Estimates for ideal, clean interfaces

Compound, Functional, Remark, Result
film of monoclinic MoO2(100) on perovskite YScO3(110), ML-predicted r2SCAN+rVV10, this method failed a lab check: work of separation, separation work 2.14 J/m^2
film of orthorhombic Ti3B4(001) on monoclinic LaVO4(001), ML-predicted r2SCAN+rVV10, this method failed a lab check: work of separation, separation work 2.09 J/m^2
film of fcc Pt(100) on cubic SrF2(111), ML-predicted r2SCAN+rVV10, this method failed a lab check: work of separation, separation work 0.59 J/m^2
P6/mmm LaZn5(0001) on R-3c Ni3C(10-14), ML-predicted r2SCAN+rVV10, -, separation work 3.88 J/m^2
film of cubic Co2MnGa(110) on orthorhombic Pt2Ge3(001), ML-predicted r2SCAN+rVV10, -, separation work 2.76 J/m^2
Ta-terminated ε-TaN-structured TaN(0001)–Ce(001) interface, ML-predicted r2SCAN+rVV10, "this method has passed no lab check, and failed one on pairs that react", ideal work of separation (W_sep) 4.1 J/m^2
film of orthorhombic Pd3S(001) on rock-salt ThP(100), ML-predicted r2SCAN+rVV10, -, separation work 2.48 J/m^2
Be(0001) on Al2O3(11−20) (corundum structure), ML-predicted r2SCAN+rVV10, this method failed a lab check: a work of adhesion's change between two substrates, ideal work of separation (W_sep) 1.16 J/m^2
film of rhombohedral Ni3S2(21-31) on tetragonal TiAlN2(001) [rock salt (100)], ML-predicted r2SCAN+rVV10, -, separation work 1.72 J/m^2
film of hexagonal Pd2Si(11-21) on tetragonal TiSb2(112), ML-predicted r2SCAN+rVV10, -, separation work 2.03 J/m^2
Al3Sc(111) on Nb2O5(100) (B-type pentoxide structure), ML-predicted r2SCAN+rVV10, this method failed a lab check: a work of adhesion's change between two substrates, ideal work of separation (W_sep) 1.51 J/m^2
film of α-V3S(100) on cubic CoAl(110), ML-predicted r2SCAN+rVV10, -, separation work 3.46 J/m^2
film of tetragonal Bi2O2Te(103) on rhombohedral LaCuO2(01-12), ML-predicted r2SCAN+rVV10, -, separation work 0.8 J/m^2
film of cubic ZrC(100) on orthorhombic IrSi(101), ML-predicted r2SCAN+rVV10, -, separation work 2.91 J/m^2
film of cubic ZrRu(100) on hexagonal TaS2(0001), ML-predicted r2SCAN+rVV10, -, separation work 3.43 J/m^2
film of hexagonal Mg(10-10) on orthorhombic NdGaO3(110), ML-predicted r2SCAN+rVV10, this method failed a lab check: work of separation, separation work 1.52 J/m^2
film of CsCl-type PrCd(100) on cubic HfW2(111), ML-predicted r2SCAN+rVV10, -, separation work 3.4 J/m^2
film of delafossite PtCoO2(0001) on orthorhombic Ca2Si(011), ML-predicted r2SCAN+rVV10, this method failed a lab check: work of separation, separation work 4.13 J/m^2
Im-3m Cr(110) on Fd-3m ZnRh2O4(110), ML-predicted r2SCAN+rVV10, this method failed a lab check: work of separation, separation work 4.63 J/m^2
film of tetragonal MnAl(001) on cubic ScNiSb(100), ML-predicted r2SCAN+rVV10, this method failed a lab check: work of separation, separation work 2.77 J/m^2
film of hexagonal Pd2Si(0001) on cubic C(111), ML-predicted r2SCAN+rVV10, this method failed a lab check: work of separation, separation work 4.08 J/m^2
Y(0001) on B-ended ZrB2(0001) (aluminium diboride structure), ML-predicted r2SCAN+rVV10, "this method has passed no lab check, and failed one on pairs that react", ideal work of separation (W_sep) 5.33 J/m^2
Fm-3m Ni(100) on Pm-3m SrMnO3(100), ML-predicted r2SCAN+rVV10, this method failed a lab check: work of separation, separation work 2.99 J/m^2
film of β′-NbRu(110) on cubic YSb(100), ML-predicted r2SCAN+rVV10, -, separation work 2.43 J/m^2